{"compound": "amorphous W51Nb25Mo14Si10 alloy", "method": "ML-r2SCAN meta-GGA", "remark": "a learned potential made the glass; the modulus is about 15% above a fully relaxed glass's", "Young's modulus of elasticity [GPa]": 193}
{"compound": "a-Pt26Ni22B17H35 (2.721 g/cm3)", "method": "ML-r2SCAN+rVV10", "remark": "a learned potential made the glass", "Young's modulus of elasticity [GPa]": 206}
{"compound": "amorphous B66P25Zr9 oxide", "method": "ML-r2SCAN+rVV10", "remark": "a learned potential made the glass", "Young's modulus of elasticity [GPa]": 44.8}
{"compound": "amorphous 63GeO2·23ZrO2·14TiO2", "method": "ML-r2SCAN+rVV10", "remark": "a learned potential made the glass", "Young's modulus of elasticity [GPa]": 70}
{"compound": "a-Sn13Ge6As22Se59", "method": "ML-r2SCAN+rVV10", "remark": "a learned potential made the glass", "Young's modulus of elasticity [GPa]": 17.9}
{"compound": "amorphous 89.2Ta2O5·6.9Ga2O3·3.9SiO2", "method": "ML-r2SCAN+rVV10", "remark": "a learned potential made the glass", "Young's modulus of elasticity [GPa]": 89}
{"compound": "a-Ge10Se81S9", "method": "ML-r2SCAN+rVV10", "remark": "a learned potential made the glass", "Young's modulus of elasticity [GPa]": 11.8}
{"compound": "a-Y0.43Al0.33Si0.24O0.456N0.776", "method": "ML-r2SCAN+rVV10", "remark": "a learned potential made the glass", "Young's modulus of elasticity [GPa]": 145}
{"compound": "amorphous Ge21Sb7Se72", "method": "ML-r2SCAN+rVV10", "remark": "a learned potential made the glass", "Young's modulus of elasticity [GPa]": 14.3}
{"compound": "amorphous P58B38Co4", "method": "ML-r2SCAN meta-GGA", "remark": "a learned potential made the glass; the modulus is about 15% above a fully relaxed glass's", "Young's modulus of elasticity [GPa]": 110}
{"compound": "a-Si0.82Zr0.18O1.825N0.117", "method": "ML-r2SCAN+rVV10", "remark": "a learned potential made the glass", "Young's modulus of elasticity [GPa]": 75}
{"compound": "amorphous 57.3SrO·17Al2O3·25.7TiO2", "method": "ML-r2SCAN+rVV10", "remark": "a learned potential made the glass", "Young's modulus of elasticity [GPa]": 71}
{"compound": "a-Ge8Te19Se73", "method": "ML-r2SCAN+rVV10", "remark": "a learned potential made the glass", "Young's modulus of elasticity [GPa]": 14.1}
{"compound": "a-Ge33As16Sb10Te41", "method": "ML-r2SCAN+rVV10", "remark": "a learned potential made the glass", "Young's modulus of elasticity [GPa]": 27.9}
{"compound": "amorphous 66Ta2O5·34Bi2O3", "method": "ML-r2SCAN+rVV10", "remark": "a learned potential made the glass", "Young's modulus of elasticity [GPa]": 74}
{"compound": "amorphous 44WO3·43SiO2·13TeO2", "method": "ML-r2SCAN+rVV10", "remark": "a learned potential made the glass", "Young's modulus of elasticity [GPa]": 43.2}
{"compound": "amorphous 67.6Al2O3·19P2O5·9.5SiO2·3.8B2O3", "method": "ML-r2SCAN+rVV10", "remark": "a learned potential made the glass", "Young's modulus of elasticity [GPa]": 111}
{"compound": "a-Si23B47N30 (2.443 g/cm3)", "method": "ML-r2SCAN+rVV10", "remark": "a learned potential made the glass", "Young's modulus of elasticity [GPa]": 192}
{"compound": "a-(In2O3)0.639(SnO2)0.246(ZnO)0.115", "method": "ML-r2SCAN+rVV10", "remark": "a learned potential made the glass", "Young's modulus of elasticity [GPa]": 111}
{"compound": "amorphous 80ZnO·12TeO2·8WO3", "method": "ML-r2SCAN+rVV10", "remark": "a learned potential made the glass", "Young's modulus of elasticity [GPa]": 76}
{"compound": "a-Mo40Ni9B51", "method": "ML-r2SCAN meta-GGA", "remark": "a learned potential made the glass; the modulus is about 15% above a fully relaxed glass's", "Young's modulus of elasticity [GPa]": 266}
{"compound": "amorphous Si22Fe68B10 at 2.856 g/cm³", "method": "ML-r2SCAN+rVV10", "remark": "a learned potential made the glass", "Young's modulus of elasticity [GPa]": 260}
{"compound": "amorphous Ti44W43Zn13 alloy", "method": "ML-r2SCAN meta-GGA", "remark": "a learned potential made the glass; the modulus is about 15% above a fully relaxed glass's", "Young's modulus of elasticity [GPa]": 128}
{"compound": "amorphous Ta55Al26Mg19 oxide", "method": "ML-r2SCAN+rVV10", "remark": "a learned potential made the glass", "Young's modulus of elasticity [GPa]": 108}
{"compound": "a-Ge20As25Te32Se23", "method": "ML-r2SCAN+rVV10", "remark": "a learned potential made the glass", "Young's modulus of elasticity [GPa]": 19.9}
{"compound": "amorphous Si69Ga20In11 oxide", "method": "ML-r2SCAN+rVV10", "remark": "a learned potential made the glass", "Young's modulus of elasticity [GPa]": 67}
{"compound": "amorphous Al78Y22 oxynitride with 39% N", "method": "ML-r2SCAN+rVV10", "remark": "a learned potential made the glass", "Young's modulus of elasticity [GPa]": 158}
{"compound": "a-Ge37Se43S20", "method": "ML-r2SCAN+rVV10", "remark": "a learned potential made the glass", "Young's modulus of elasticity [GPa]": 19.8}
{"compound": "amorphous 35SiO2·31.6ZrO2·13La2O3·20.3HfO2", "method": "ML-r2SCAN+rVV10", "remark": "a learned potential made the glass", "Young's modulus of elasticity [GPa]": 98}
{"compound": "amorphous Co86Fe9B5 alloy", "method": "ML-r2SCAN meta-GGA", "remark": "a learned potential made the glass; the modulus is about 15% above a fully relaxed glass's", "Young's modulus of elasticity [GPa]": 157}
{"compound": "amorphous 24.2Y2O3·39.8TiO2·36ZrO2", "method": "ML-r2SCAN+rVV10", "remark": "a learned potential made the glass", "Young's modulus of elasticity [GPa]": 125}
{"compound": "a-Ge34Te57Se9", "method": "ML-r2SCAN+rVV10", "remark": "a learned potential made the glass", "Young's modulus of elasticity [GPa]": 21.8}